Approximate values from a learned model for real and hypothetical materials (not simulated directly)

| Crystal | Theory | Remark | Valence band lineup (first layer measured from the second layer) [eV] |
|---|---|---|---|
| LaGa0.25Sc0.75O3/LaScO3 on Sr0.5Pb0.5HfO3(001) | an ML model of a dielectric-dependent hybrid + SOC | this method failed a lab check | 0.01 |
| BiScO3/LaAl0.5Y0.5O3 on KTaO3(001) | an ML model of a dielectric-dependent hybrid + SOC | this method failed a lab check | 0.91 |
| Ba0.5Sr0.5Sn0.5Hf0.5O3–KxNa1−xTaO3 (x = 0.5) heterointerface (substrate: LaAlO3(001)) | an ML model of a dielectric-dependent hybrid + SOC | this method failed a lab check | -0.15 |
| BaxSr1−xHfO3 (x = 0.5)–strontium stannate heterointerface (substrate: LaScO3(001)) | an ML model of a dielectric-dependent hybrid + SOC | this method failed a lab check | 0.15 |
| KxNa1−xNbO3 (x = 0.5)–KTaxNb1−xO3 (x = 0.5) heterointerface (substrate: SrHf0.25Ti0.75O3(001)) | an ML model of a dielectric-dependent hybrid + SOC | this method failed a lab check | 0.09 |
| β-Al1.25In0.25Ga0.5O3–β-LuGaTe3 heterointerface (substrate: β-Ga2O3(−201)) | an ML model of a dielectric-dependent hybrid + SOC | this method failed a lab check | -1.13 |
| BaxPb1−xTiO3 (x = 0.5)–BaxPb1−xSnO3 (x = 0.5) heterointerface (substrate: Na0.5Ag0.5NbO3(001)) | an ML model of a dielectric-dependent hybrid + SOC | this method failed a lab check | 0.82 |
| SrZr0.25Hf0.75O3/CaHf0.75Ti0.25O3 on LaScO3(001) | an ML model of a dielectric-dependent hybrid + SOC | this method failed a lab check | -0.29 |